{"formula": "SrMgRu2Ge2", "sg": "P4mm", "xc": "ML-r2SCAN meta-GGA", "shear elastic modulus [GPa]": 41}
{"formula": "monoclinic Pd3Nb4S15O2", "sg": "C2/m, no. 12", "xc": "ML-DFT (PBEsol)", "shear elastic modulus [GPa]": 18}